The ML-estimated elastic constant C11 of InAl2P3, for what it's worth, is 153 GPa.
The ML-estimated elastic constant C11 of NiRbH3 is generally given as 35 GPa.
The ML-estimated elastic constant C11 of F at room temperature is 18.4 GPa.